These calculated values have been blurred a little, so none is exact

Formula	Space group	Case	Theory	Remark	Result
sapphire (Al2O3)	-	(C_O–Cu_i) defect complex	approximate HSE06	the host may rearrange around C_O–Cu_i(-3); the host may rearrange around Cu_i(-1); a level of C_O–Cu_i may be missing	complex binding energy for C_O^2- + Cu_i^- -> (C_O-Cu_i)^3- (positive if bound) 1.24 eV
GaAs	-	(As_Ga–Si_Ga) defect complex	approximate HSE06	-	complex binding energy for EF = Ev + Eg/2 (positive if bound) -0.3 eV
monoclinic HfO2	-	(Ca_Hf–W_Hf) defect complex	approximate HSE06	-	complex binding energy for Ca_Hf^2- + W_Hf^2+ -> (Ca_Hf-W_Hf)^0 (positive if bound) 1.16 eV
c-In2O3	-	(Al_In–Mo_In) defect complex	approximate HSE06	-	complex binding energy for Al_In^0 + Mo_In^3+ -> (Al_In-Mo_In)^3+ (positive if bound) -0.09 eV
AlN	-	(Hf_Al–Y_Al) defect complex	approximate HSE06	-	complex binding energy for Hf_Al^0 + Y_Al^0 -> (Hf_Al-Y_Al)^0 (positive if bound) 0.42 eV
diamond cubic Si	Fd-3m	Bi on Si's site next to Se on Si's site	approximate HSE06	-	complex binding energy for n-type limit, EF = Ec (positive if bound) 1.26 eV
4H-SiC	P6_3mc	(Sc_Si–Ti_Si) defect complex	approximate HSE06	-	complex binding energy for Sc_Si^- + Ti_Si^0 -> (Sc_Si-Ti_Si)^- (positive if bound) -0.17 eV
GaN	-	(B_Ga–Be_i) defect complex	approximate HSE06	-	complex binding energy for p-type limit, EF = Ev (positive if bound) 0.87 eV
HfZrO4	Pc	(C_O–La_Hf) defect complex, ordered alloy	approximate HSE06	-	complex binding energy for C_O^2- + La_Hf^- -> (C_O-La_Hf)^3- (positive if bound) -0.58 eV